Machine-learning estimates, not calculations

According to ML-predicted r2SCAN+rVV10, P4132 Ta3Al2C(100) on Cmcm CaSO4(010) (remark: this method failed a lab check: work of separation) has a work of separation of 1.14 J/m².
According to ML-predicted r2SCAN+rVV10, IrGe (001) (Pnma) on nickel subsulfide (10-11) (R32) has a work of separation of 1.64 J/m².